| Compound | Space group | Method | Formation energy [eV/atom] |
|---|---|---|---|
| O16Sn6TiZr | No. 8 | ML-r2SCAN | -2.26 |
| PdZn5 | No. 65 | ML-r2SCAN | -0.22 |
| Cl2SSc2 | No. 166 | ML-r2SCAN | -2.24 |
| Au3BaSb | No. 129 | ML-r2SCAN | -0.58 |
| Dy3Hg2In3S12Zn | No. 2 | ML-HSE06+D3 | -1.18 |
| IrSi19Y4 | No. 71 | ML-r2SCAN | -0.27 |
| Rb3CaBi3Te7 | R3m | ML-r²SCAN+rVV10 | -0.89 |
| Ba2IrSnN | P4/mmm | ML-r²SCAN+rVV10 | -0.64 |